Approximate values from a learned model for real and hypothetical materials.

crystal & symmetry & system & theory & remark & transition level above valence band (0/-1) [eV] \\
\hline
KNaMoS$_{4}$ & P2$_{1}$/m, No. 11 & vacant Na site & ML-r²SCAN+rVV10 with HSE06 band edges & further charges may be stable & 0.56 \\
MgCd4Te5 & I-4m2 & Fe on Mg's site & ML-r²SCAN+rVV10 with HSE06 band edges & further charges may be stable & 1.86 \\
LaPdSb & F$\bar{4}$3m, No. 216 & Mn-for-Sb substitution & ML-r²SCAN with HSE06 band edges & further charges may be stable & 0.11 \\
Cu$_{2}$InGaO$_{4}$ & P$\bar{3}$m1, No. 164 & N-for-O substitution & ML-r²SCAN with HSE06 band edges & further charges may be stable & 0.61 \\
SrCuScSe$_{2}$S & Cmcm, No. 63 & F-for-S substitution & ML-r²SCAN with HSE06 band edges & further charges may be stable & 1.73 \\
Al$_{2}$BiSb & I$\bar{4}$2d, No. 122 & Mn-for-Al substitution & ML-r²SCAN+rVV10 with HSE06 band edges & further charges may be stable & 0.26 \\
ordered AlSb$_{0.75}$As$_{0.25}$ & P$\bar{4}$3m, No. 215 & C-for-Sb substitution & ML-r²SCAN+rVV10 with HSE06 band edges & further charges may be stable & 0.05 \\
Cd3BeTe4 & I-42m & In on Cd's site & ML-HSE & further charges may be stable & 1.84 \\
BiInS$_{3}$ & Pnma, No. 62 & Be-for-In substitution & ML-r²SCAN+rVV10 with HSE06 band edges & further charges may be stable & 0.45 \\
Cu2TiSe3 & C2/m & Mg on Cu's site & ML-r²SCAN with HSE06 band edges & further charges may be stable & 0.87 \\
Ga$_{2}$AsS$_{2}$ & C2/m, No. 12 & H-for-S substitution & ML-r²SCAN+rVV10 with HSE06 band edges & further charges may be stable & 0.67 \\
Mg$_{2}$ZnO$_{3}$ & Cmc2$_{1}$, No. 36 & Co-for-Zn substitution & ML-r²SCAN with HSE06 band edges & further charges may be stable & 4.73 \\